Surrogate-model predictions

[ML-estimated r²SCAN+rVV10] cubic titanium carbide (100)/hexagonal YCuO₂ (112̄2) (remark: this method failed a lab check: work of separation): work of separation = 1.27 J/m²
[ML-estimated r²SCAN+rVV10] I4/mmm Gd2BiO2(101) on R-3m NaHoS2(0001) (remark: this method failed a lab check: work of separation): work of separation = 1.19 J/m²
[ML-estimated r²SCAN+rVV10] tetragonal niobium phosphide (101)/L12 ThRh₃ (111): work of separation = 3.75 J/m²
[ML-estimated r²SCAN+rVV10] cubic calcium selenide (100)/cubic cesium lead bromide (100): work of separation = 0.63 J/m²
[ML-estimated r²SCAN+rVV10] scandium (0001) on an indium oxide (112̄0) (corundum type) substrate (remark: this method failed a lab check: a work of adhesion's change between two substrates): work of separation = 5.75 J/m²
[ML-estimated r²SCAN+rVV10] titanium nitride (001) on a rock salt-structured titanium carbide (110) substrate (remark: this method has passed no lab check, and failed one on pairs that react): work of separation = 3.14 J/m²
[ML-estimated r²SCAN+rVV10] orthorhombic Nb₂B₃ (010)/fcc copper (110): work of separation = 3.57 J/m²
[ML-estimated r²SCAN+rVV10] Fm-3m Co2FeAl(110) on P63/mmc Tb(10-10): work of separation = 3.44 J/m²